Output of a DFT surrogate for possibly hypothetical materials.

Crystal & Symmetry & Theory & High-frequency edge of the phonon DOS [cm⁻¹] \\
\hline
BaF$_4$Ge & Cmc2$_1$ & ML-r2SCAN+U & 543 \\